Machine-learning estimates, not calculations

Crystal; Functional; Remark; Work of separation [J/m²]
trigonal lanthanum oxide (0001)/cubic barium selenide (100) stack; ML-r2SCAN+rVV10; -; 0.63
copper(001)/zirconium monosilicide (111) interface; ML-r2SCAN+rVV10; this method has passed no lab check, and failed one on pairs that react; 2.87
Pm-3m SmRh(110) on P-3m1 CaCd2Sb2(10-11); ML-r2SCAN+rVV10; this method failed a lab check: work of separation; 1.45
tetragonal iron platinum (100)/orthorhombic palladium disulfide (001) stack; ML-r2SCAN+rVV10; this method failed a lab check: work of separation; 1.79
cubic NdMg2(100)/orthorhombic nickel monoboride (010) stack; ML-r2SCAN+rVV10; -; 2.62
tetragonal tungsten monoboride (001)/cubic germanium telluride (100) stack; ML-r2SCAN+rVV10; this method failed a lab check: work of separation; 1.72
tetragonal V3B2(201)/hexagonal LaGa2(10-11) stack; ML-r2SCAN+rVV10; -; 2.77
P4/mmm FePt(100) on Pbam Ru5Si3(110); ML-r2SCAN+rVV10; -; 4.32
Pm-3m ZrRu(111) on Im-3m Ta(111); ML-r2SCAN+rVV10; -; 6.62
I41md NbAs(101) on C2/m CuAl(11-2); ML-r2SCAN+rVV10; -; 2.65
monoclinic bismuth vanadate (010)/cubic lanthanum nitride (100) stack; ML-r2SCAN+rVV10; -; 1.39
tetragonal Ir3Si(110)/titanium dioxide (110) [P4_2/mnm] stack; ML-r2SCAN+rVV10; this method failed a lab check: work of separation; 1.47